Predictions of a model fitted to DFT for possibly hypothetical materials (not calculations).

compound	symmetry	case	theory	remark	result
K₄Sr₃Cu₆Te₄O₁₆	I4₁/amd, #141	(001) face, from the bulk band edges	ML-HSE06	-	VBM depth below vacuum 4.33 eV
Sb₂Se	P3̄m1, #164	(0001) face	ML-r2SCAN	-	electron work function 4.68 eV
Zn₃Sb₂As₄	P2₁/c, #14	-	ML-r2SCAN	without LO-TO splitting	highest phonon wavenumber at q = 0 (without LO–TO splitting) 245 cm-1
rhodium monohydride	Pnma, #62	-	ML-HSE06	-	predicted band gap Eg 0.00 eV